Task: estimate the ML-HSE06 with spin–orbit coupling result for a SiSn (Sn fraction 0.125)/GeSn (Sn fraction 0.0625) heterostructure grown on In$_{0.125}$Ga$_{0.875}$As(001) (remark: this method failed a lab check).
Answer: electron barrier from the first layer into the second 0.34 eV

Q: What does ML-r²SCAN give for Sr4Au (C2/m)?
A: The predicted band gap is 0.00 eV.

Q: What does ML-r²SCAN+rVV10 give for a film of YSi$_2$(10-11) (P6/mmm) on ErAs(100) (Fm-3m) (remark: this method failed a lab check)?
A: The work of separation is 1.04 J/m².

Task: estimate the ML-r²SCAN+rVV10 with HSE06 band edges result for the Ag(111)/ML SnSe junction (remark: this method failed a lab check).
Answer: electron barrier 0.69 eV